Machine-learning estimates, not calculations

Within ML-predicted HSE, a C–Lu defect pair (C_O–Lu_Hf) in o-HfO2 in Pca2_1, no. 29 (remark: shallow levels aren't counted) is found to have an E(3-/2-) - E_VBM of 3.45 eV.